Formula; Symmetry; Theory; Predicted SOC-corrected band gap [eV]
ScMnGa8Fe7Cu4; P2/m, no. 10; ML-r2SCAN; 0.00